Properties predicted by machine learning for materials that may not exist (not first-principles results).

Ga3 Te2 (R-3m, #166) was studied in ML-DFT-PBEsol, where its bulk resistivity at room temperature equals 23.5 micro-ohm cm.
Within ML-DFT (r2SCAN), Ag4 Cu2 Mn3 Th3 (Fm-3m, #225) is found to have a bulk resistivity at room temperature of 68 micro-ohm cm.